Surrogate-model predictions

Calculations on P on O's site next to interstitial Cu in HfO2 (space group Pca21) with ML-HSE06 yield a binding energy E$_{b}$ for P$_{O}^{+5}$ + Cu$_{i}^{+1}$ ⇌ (P$_{O}$–Cu$_{i}$)$^{+6}$ (isolated defects minus complex) of -0.06 eV.